Estimated by a model fitted to DFT

Task: estimate the surrogate DFT-HSE06 result for the (Au_Ge–Ga_Ge) defect complex in Ge.
Answer: binding energy (positive if they attract) (Au_Ge(0) + Ga_Ge(-1) + 2 h⁺ → Au_Ge–Ga_Ge(+1)) 0.51 eV

Q: What does ML-estimated DFT-HSE06 give for the (Clᵢ–Liᵢ) defect complex in GaAs (remark: shallow levels aren't counted)?
A: The transition level above valence band (+2/0) is 0.41 eV.